Crystal & Method & Interface dipole barrier [eV] \\
\hline
rhombohedral TlBiS2(0001)/tetragonal CsAgO(110) & ML-r2SCAN+rVV10 & 1.42 \\
I4/mmm MoSi2(110) on Pna21 CdP2(100) & ML-r2SCAN+rVV10 & 0.24 \\
rhombohedral LaCuO2(01-12)/tetragonal WO3(001) & ML-r2SCAN+rVV10 & -2.04 \\
tetragonal WSi2(001)/trigonal GaAsO4(01-12) & ML-r2SCAN+rVV10 & -1.31 \\
Pm-3m LaSn3(100) on R-3c AlF3(01-12) & ML-r2SCAN+rVV10 & -1.59 \\
rhombohedral NaHF2(01-12)/rhombohedral NaTmS2(0001) & ML-r2SCAN+rVV10 & 0.74 \\
body-centered cubic Ta(100)/orthorhombic GeSe(001) & ML-r2SCAN+rVV10 & -0.30 \\
Fd-3m LiGa(111) on F-43m SiC(100) & ML-r2SCAN+rVV10 & -2.75 \\